Surrogate-model predictions

[surrogate HSE06] HfZrO₄ (Pc), Ba at the Hf position next to a missing Hf atom, ordered alloy structure: pairing energy (Fermi energy at the conduction band edge, positive if bound) = -0.34 eV
[ML-predicted HSE06] hexagonal GaN, O at the N position next to Si at the N position: pairing energy ((O_N-Si_N)⁰ formed from O_N⁺¹ + Si_N⁻¹, positive if bound) = 0.51 eV
[ML-predicted r2SCAN] Y₂O₃ (Ia3̄), diffusion of interstitial Co, bixbyite, charge state +2: migration barrier = 1.11 eV
[surrogate HSE06] beta-Si₃N₄ (P6₃/m), Sn at the Si position next to Li at an interstitial site: pairing energy (Fermi energy at the valence band edge, positive if bound) = 0.13 eV